Estimates for ideal, clean interfaces

* cubic SrPd2(100)/hexagonal Tm(10-10) interface: ML-predicted r2SCAN+rVV10 work of separation 3.04 J/m²
* fcc Al(100)/tetragonal Mo5Ge3(110) interface: ML-predicted r2SCAN+rVV10 work of separation 3.23 J/m²
* CsCl-type TbZn(110)/tetragonal Sr2TiO4(001) interface: ML-predicted r2SCAN+rVV10 (remark: this method failed a lab check: work of separation) work of separation 1.22 J/m²
* cubic YH2(110)/cubic ZnSe2(110) interface: ML-predicted r2SCAN+rVV10 (remark: this method failed a lab check: work of separation) work of separation 2.71 J/m²
* rhombohedral NaYS2(10-14)/tetragonal CaHCl(001) interface: ML-predicted r2SCAN+rVV10 work of separation 0.62 J/m²
* hexagonal Hf5Ge3(10-10)/cubic KZnF3(110) interface: ML-predicted r2SCAN+rVV10 (remark: this method failed a lab check: work of separation) work of separation 2.12 J/m²
* fcc Au(100)/orthorhombic W2C(111) interface: ML-predicted r2SCAN+rVV10 work of separation 3.38 J/m²
* bcc W(100)/hexagonal Ru2B3(10-11) interface: ML-predicted r2SCAN+rVV10 work of separation 5.93 J/m²
* P4/mmm PdHg(110) on C2/m NbAs2(001): ML-predicted r2SCAN+rVV10 work of separation 2.05 J/m²
* hexagonal Nb3Se4(10-10)/cubic Ni3Ge(110) interface: ML-predicted r2SCAN+rVV10 work of separation 2.21 J/m²
* hexagonal PdTe(10-10)/rhombohedral SrCN2(11-20) interface: ML-predicted r2SCAN+rVV10 (remark: this method failed a lab check: work of separation) work of separation 0.46 J/m²
* fluorite-type NiSi2(111)/tetragonal BiOCl(001) interface: ML-predicted r2SCAN+rVV10 (remark: this method failed a lab check: work of separation) work of separation 0.29 J/m²
* Pm-3m Po(100) on Fm-3m Au(111): ML-predicted r2SCAN+rVV10 work of separation 1.14 J/m²
* cubic Ag2O(110)/orthorhombic Ag2GeS3(100) interface: ML-predicted r2SCAN+rVV10 work of separation 1.04 J/m²
* hexagonal SrAg5(10-10)/cubic HoTl(110) interface: ML-predicted r2SCAN+rVV10 work of separation 1.83 J/m²
* cubic Ir(110)/orthorhombic Au2O3(010) interface: ML-predicted r2SCAN+rVV10 (remark: this method failed a lab check: work of separation) work of separation 3.46 J/m²